Mn$_{2}$ZrO$_{4}$ in P4$_{1}$22
functional: ML-r2SCAN+U
bandgap pressure coefficient α$_{P}$: -15 meV/GPa

CoGe4O12 in P-1
functional: ML-r2SCAN+U
Pugh's ratio B/G: 1.50

Y$_{3}$Co$_{2}$In$_{4}$ in P$\bar{6}$
functional: ML-DFT (r2SCAN)
slope of ln(magnetic moment) vs. ln(volume): 1.23

ZnCo$_{2}$Cu$_{14}$Ni$_{2}$O$_{19}$ in P4/mmm
functional: ML-r2SCAN+U
m*$_{DOS}$,h: 3.57 m_e

LiHgBi in Pnma
functional: ML-DFT (r2SCAN)
cohesive energy of the solid: 1.75 eV/atom

Ru$_{3}$FeP$_{4}$ in P$\bar{3}$
functional: ML-DFT (r2SCAN)
Poisson ratio: 0.270

CoFeIn$_{2}$AlO$_{7}$ in P6$_{3}$mc
functional: ML-r2SCAN+U shifted to the HSE06 gap
refractive index n$_{c}$ at 589 nm: 2.05

CaNb$_{6}$Ga in P4/nmm
functional: ML-DFT (r2SCAN)
DOS at E$_{F}$: 0.96 per eV per atom

RbYS$_{2}$(11$\bar{2}$0) on Si$_{3}$Ge(110) [diamond structure (100)]
functional: ML-r2SCAN+rVV10
interface dipole: -1.98 eV

Sr$_{2}$PdIn$_{6}$ in P$\bar{3}$m1
functional: ML-DFT (r2SCAN)
elastic stiffness constant C$_{33}$: 74 GPa

La$_{4}$AsPTe$_{2}$ in P2/m
functional: ML-r2SCAN+rVV10
imaginary permittivity ε″ at 633 nm: 2.2

HfMn2Ga5 in I4/mmm
functional: ML-DFT (r2SCAN)
resistivity–mean free path product along the best axis: 17.3 ×10⁻¹⁶ Ω m²

Ca$_{4}$Ir$_{3}$ in C2/m
functional: ML-DFT (r2SCAN)
lowest of the three principal unscreened plasma energies: 1.76 eV

Mg$_{8}$CdN$_{6}$ in P6$_{3}$/mcm
functional: ML-hybrid DFT (HSE06)
n: 2.28

Hf$_{9}$In$_{4}$C$_{6}$O$_{5}$ in P$\bar{3}$m1
functional: ML-DFT (r2SCAN)
elastic stiffness constant C$_{33}$: 155 GPa

LaRu6P4 in P-6m2
functional: ML-DFT (r2SCAN)
CIE L*: 77.1